Provenance: each value below was estimated by a machine-learned model emulating the named method, and none was calculated or measured. Some random noise has been added.

In estimated hybrid DFT (HSE06), the Eb (neutral pair from neutral constituents, positive if bound) associated with the complex formed by a zirconium interstitial and a nickel interstitial (Zr(i)–Ni(i)) in diamond-cubic Ge (No. 227) is about 1.1 eV.
What does estimated hybrid DFT (HSE06) give for the binding energy Eb for neutral defects (> 0 is attractive) of a pair made of silicon incorporated on the zinc sublattice and boron incorporated on the zinc sublattice in B4 ZnO? 0.65 eV.
We consider Ir(111) bonded to TaN(001) (rock salt structure) with F impurities at 7.3e14 cm⁻² in between (remark: not checked against measurements), for which the estimated DFT (r2SCAN) relaxed work of separation (impurity left on the energetically preferred surface) is about 0.9 J m-2.
As for a film of Ir(111) on LaPO4(001) (monazite type) with 8.7 O atoms per square nanometre at the interface (remark: not checked against measurements), the interfacial work of separation (both surfaces relaxed, impurity retained by the one that binds it more strongly) with estimated DFT (r2SCAN) comes out at about 0.1 J m-2.
Density functional theory with estimated hybrid DFT (HSE06) puts the trap binding energy (last interstitial only, all species neutral, positive if trapped) for the complex formed when the N interstitial joins the vacancy-centred Bi3V cluster in diamond cubic silicon (Fd-3m, #227) at about 1.8 eV.
This section concerns the complex formed when the Zr_i defect joins a vacancy with three Zn on neighbouring lattice sites in diamond-cubic Ge, whose trap binding energy (last interstitial only, all species neutral, positive if trapped) in estimated hybrid DFT (HSE06) is 2.16 eV.
Entry for Au(111) bonded to OsO2(110) (rutile type) with S at 0.50 monolayer coverage in between (remark: this method has passed no lab check, and failed one on pairs that react): estimated r2SCAN+rVV10 relaxed work of separation = 0.6 J m-2.
According to estimated r2SCAN+rVV10, the relaxed separation energy per unit area for Ta(110) deposited over an amount of Mn equivalent to 0.89 ML on MoN(10-10) (δ-MoN type) (remark: this method has passed no lab check, and failed one on pairs that react) equals 4.1 J m-2.
